A fitted model's guesses for known or invented materials (not simulated directly):

crystal; functional; remark; electron barrier [eV]
monolayer TiS3 on Pt3Sn(111); ML-r2SCAN+rVV10 with HSE06 band edges; this method failed a lab check; 0.2
1L SnS contacted by Zr(0001); ML-r2SCAN+rVV10 with HSE06 band edges; this method failed a lab check; 1.1
1L ZrSe2 contacted by Rh(111); ML-r2SCAN+rVV10 with HSE06 band edges; this method failed a lab check; 0.4
1L WSSe (Se side down) contacted by PtTe; ML-r2SCAN+rVV10 with HSE06 band edges; this method failed a lab check; 1.4
monolayer Bi2Te3 on Td-MoTe2; ML-r2SCAN+rVV10 with HSE06 band edges; this method failed a lab check; -0.2
monolayer PtTe2 on Pb(110); ML-r2SCAN+rVV10 with HSE06 band edges; this method failed a lab check; 0.6
1L PdS2 contacted by HfN(100); ML-r2SCAN+rVV10 with HSE06 band edges; this method failed a lab check; 1.0
1L h-BN contacted by AuAl2(111); ML-r2SCAN+rVV10 with HSE06 band edges; this method failed a lab check; 2.4